These calculated values have been blurred a little, so none is exact.

According to approximate HSE06, the association energy for neutral pair from neutral constituents (positive means attraction) for N$_{Si}$-Al$_{Si}$ in diamond cubic Si (Fd$\bar{3}$m) equals 2.63 eV.
Checked the approximate r²SCAN+rVV10 interface separation energy for Ru(0001) in contact with CdF$_2$(110) (remark: this method failed a lab check: a work of adhesion's change between two substrates) and got about 1.03 J m-2.
For the energy of segregation to the interface from within Si$_{0.25}$Ge$_{0.75}$ of the Ge/Si$_{0.25}$Ge$_{0.75}$(001) heterojunction with O incorporated interstitially at the interface (0.79×10¹⁴ atoms/cm²) (remark: the alloy is an ordered stand-in), approximate r2SCAN yields 0.00 eV.
The approximate r2SCAN number for the max. E$_{TS}$ over solute jumps of vacancy-assisted diffusion of substitutional S on N sites in hexagonal BN (charge state +2) (remark: The guest and the vacancy have formal charges of one sign, so they may repel, and be kept together only by the definition; At the highest saddle the closed shell isn't the lowest electronic state) is 4.58 eV.
Our approximate r2SCAN estimate of the energy of segregation to the interface from within Si$_{0.75}$Ge$_{0.25}$ for substitutional S on Ge or Si sites at the Si$_{0.75}$Ge$_{0.25}$/Si(001) interface (1.69×10¹⁴ atoms/cm²) (remark: the alloy is an ordered stand-in) is 0.05 eV.
In the approximate HSE06 description of C$_{O}$-C$_{O}$ in m-ZrO$_2$ (remark: a level of C_O–C_O may be missing), the metastable trap depth E$_c$ − E$_t$ (0/-1) is 0.9 eV.
In this work, the solute segregation energy ΔE$_{seg}$ referenced to a bulk-like site in Ge for an interstitial hydrogen impurity at the film-substrate interface of GaAs on Ge(001) (1.55×10¹⁴ atoms/cm²) (remark: another sort of site lies lower) at the approximate r2SCAN level is -0.14 eV.
Our approximate r²SCAN (VASP, relaxed, k points: 4) estimate of the ΔSBH for electrons for Si-site C at the junction of amorphous Ti$_{0.50}$Si$_{0.50}$ with Si (sample no. 4, layer 1, site no. 3, local environment: 2 Ti, 3 Si) is -0.04 eV.
The value we adopt for the approximate r2SCAN energy on the Al site in the first atomic layer of Al$_{0.5}$Ga$_{0.5}$As relative to the main interface site of Ge replacing Al or Ga at the interface of Al$_{0.5}$Ga$_{0.5}$As grown on GaAs(001) (1.56×10¹⁴ atoms/cm²) is about 0.04 eV.
Entry for Sn$_{C}$-O$_{C}$ in C (Fd$\bar{3}$m): approximate r2SCAN association energy for O$_{C}^{•}$ + Sn$_{C}^{×}$ → (O$_{C}$–Sn$_{C}$)$^{•}$ (positive means attraction) = 3.0 eV.
What does approximate r2SCAN give for the unrelaxed work of separation of crystalline ZrN on amorphous ZrO2 (remark: a learned potential made the glass)? about 2.95 J m-2.
Estimated E(d = 4.87 Å) − E(nearest pair) for q = 0 (lowest found) for Sc$_{Hf}$-F$_{O}$ in monoclinic HfO$_2$ (P2$_1$/c) (approximate r2SCAN): about 0.47 eV.
The table lists the approximate r2SCAN association energy for C$_{N}$′ + Fe$_{Ga}^{×}$ → (C$_{N}$–Fe$_{Ga}$)′ (positive means attraction) for C on N's site next to Fe on Ga's site in wurtzite GaN (P63mc) as 0.21 eV.
When v$_{Zr}$-W$_{Hf}$ in ordered Hf$_{0.5}$Zr$_{0.5}$O$_2$ (Pc, ordered alloy) (remark: a level of W_Hf–v_Zr may be missing) is treated with approximate PBE0, the trap level E$_t$ − E$_v$ (0/-2) is 2.3 eV.
The approximate HSE06 association energy for neutral pair from neutral constituents (positive means attraction) for Zr on Al's site next to Zr on Al's site in α-Al2O3 (R-3c) is about 1.47 eV.
Approximate HSE06 | As on N's site next to Sc on Ga's site in wurtzite GaN (P63mc) | association energy for neutral pair from neutral constituents (positive means attraction) | -0.1 eV
